These calculated values have been blurred a little, so none is exact

crystal, system, theory, (−1/−2) defect level above the top of the valence band [eV]
monoclinic hafnium(IV) oxide, yttrium substitutional on hafnium paired with a tantalum substitutional on hafnium, approximate HSE06 hybrid DFT, 5.66